Neural-network predictions for real and hypothetical materials (not calculations):

The (11-20) surface of V4CrSn3Bi2O14 (R3m) was studied in an ML model of the study of adsorption in HSE06 (starting from r2SCAN's structures), where its HSE06-calculated hydrogen adsorption energy ΔE_H equals -0.56 eV.
Within ML-RPBE, the (11-20) face of magnesium selenide (MgSe) (P63mc) is found to have a DFT-RPBE adsorption energy E_ads of Cl of 0.39 eV.
The (001) face of CaOsZr2 intermetallic (Cmcm) was studied in ML-RPBE, where its DFT-RPBE adsorption energy E_ads of N equals -1.95 eV.
The (001) face of RhSrAsF (P4/nmm) was studied in an ML model of the study of adsorption in HSE06+D4 (starting from r2SCAN+rVV10's structures), where its hydrogen adsorption energy E_ads at the HSE06-D4 level equals -0.05 eV.
Within ML-RPBE, the (110) surface of Eu5Pt2 (C2/c) is found to have a DFT-RPBE adsorption energy E_ads of H of -0.48 eV.
Within ML-r2SCAN, the (312) face of BaPtNi3 intermetallic (I4mm) is found to have a r²SCAN adsorption energy of H of -0.67 eV.
Within ML-RPBE, the (011) face of holmium palladium silicide (HoPd2Si) (Pnma) is found to have a DFT-RPBE adsorption energy E_ads of C of 2.85 eV.
Within an ML model of the study of adsorption in HSE06 (starting from r2SCAN's structures), the (11-20) face of calcium tantalum oxide (Ca7Ta8O27) (R3m) is found to have a HSE06-calculated hydrogen adsorption energy ΔE_H of 0.01 eV.
The (310) face of Ta3Fe3Rh intermetallic (Fd-3m) was studied in ML-r2SCAN, where its r²SCAN adsorption energy of F equals -2.33 eV.
The (101) face of zinc vanadium nitride (ZnVN2) (I-42d) was studied in ML-r2SCAN, where its energy of adsorption of CO (r²SCAN meta-GGA) equals -1.27 eV.
Within ML-RPBE, the (001) face of PtFe3Ga3AlNa4 (P4/nmm) is found to have an E_ads of CO (RPBE) of -0.22 eV.
The (001) surface of Co9PtTi5Te2 (I4mm) was studied in ML-r2SCAN, where its r²SCAN adsorption energy of H equals -0.17 eV.
Within ML-RPBE, the (013) surface of Sr5PdPt (F222) is found to have a DFT-RPBE adsorption energy E_ads of H of -0.51 eV.
Within an ML model of the study of adsorption in HSE06+D4 (starting from r2SCAN's structures), the (30-31) face of zirconium germanide (ZrGe3) (P63/mmc) is found to have a ΔE_ads(CO) at the HSE06-D4 level of -1.11 eV.
The (11-1) face of rubidium sulfide (Rb5S8) (C2/m) was studied in ML-r2SCAN, where its r²SCAN adsorption energy of N equals 1.50 eV.
Within ML-RPBE, the (011) face of Pr3Cu4Sn4 intermetallic (Immm) is found to have a DFT-RPBE adsorption energy E_ads of N of 0.44 eV.
The (110) face of Ho2MoV2 intermetallic (P42/mnm) was studied in ML-BEEF-vdW, on RPBE's structures, where its ΔE_ads of O* (DFT, BEEF-vdW) equals -3.23 eV.
The (100) surface of Ti2WNi (P4/mmm) was studied in ML-RPBE, where its DFT-RPBE adsorption energy E_ads of H equals -0.80 eV.
Within an ML model of the study of adsorption in HSE06 (starting from r2SCAN's structures), the (100) face of CsGeN (Cmmm) is found to have a HSE06-calculated hydrogen adsorption energy ΔE_H of 0.12 eV.
Within an ML model of the study of adsorption in HSE06+D4 (starting from r2SCAN's structures), the (111) face of LaTl3 intermetallic (Pm-3m) is found to have an oxygen adsorption energy E_ads at the HSE06-D4 level of -0.96 eV.
The (110) surface of Nd3Sb (P42/n) was studied in ML-BEEF-vdW, on RPBE's structures, where its CO adsorption energy (BEEF-vdW) equals -2.19 eV.
The (100) face of gallium chromium arsenide (GaCrAs3) (C2/m) was studied in ML-RPBE, where its E_ads of CO (RPBE) equals -0.36 eV.
The (111) surface of AuCr4Se8 (F-43m) was studied in ML-RPBE, where its DFT-RPBE adsorption energy E_ads of H equals 0.10 eV.
Within ML-RPBE, the (001) surface of La2GeSi3 (Fmmm) is found to have an E_ads of CO (RPBE) of -0.45 eV.